CaSnO3 (001) (orthorhombic perovskite type)/Ga (010) interface by ML-r2SCAN+rVV10 with HSE06 band edges → Schottky barrier height for electrons 0.47 eV